Estimated by a model fitted to DFT

rhombohedral LaAlO3, Nb_int(+5); ML-predicted r2SCAN; hopping barrier for long-range diffusion 3.22 eV
ZrO2 (P21/c), diffusing Au interstitials carrying total charge +1, monoclinic; estimated r2SCAN; rate-limiting migration barrier 2.4 eV
Ir (Fm-3m), chlorine hopping via vacancies, fcc, on Ir's site, paired with a vacancy of Ir; surrogate r2SCAN; migration barrier 1.71 eV
Sc2O3 (Ia-3), Cu interstitial with charge +1, bixbyite; ML-predicted r2SCAN; long-range migration barrier 0.78 eV